Estimates, from a fitted model

Each compound, then its ML-estimated atomic volume [Å³]
CuSb2 | 22.9
TlCeSiS4 (space group P21/m, no. 11) | 25.0
MnGeAg2 (space group Fm-3m) | 16.35
AgSe2 (space group Pa-3) | 22.5
NaMgVH2O5 | 10.94
Al5AgWO11F | 10.70
Ca3LiEu3Si6O20 | 12.43
VN2Cl8F5 | 21.2
Ti2CdAg6I4O14 | 15.32
C4H6Cl2N2OMn | 12.24
LiCaSb | 24.5
LiB3H12N2 (space group Cmcm, no. 63) | 8.46
Li3YV2O8 | 12.08
NdCdSbS | 26.8
C4H7S2ClBrN | 13.38
GdH6C3O9 | 10.43
Na2MgV2O7 | 13.82
La4Pd4Br5 | 27.7
Si5H11ClNO2 | 13.09
Ba0.4K0.6SbO3 | 14.22
SmZn3As3 | 21.3
BiMn0.8Co0.2O3 | 12.47
Sr2MnReO6 | 12.68
CdH6Ge6BrNO3 (space group P-1, no. 2) | 15.59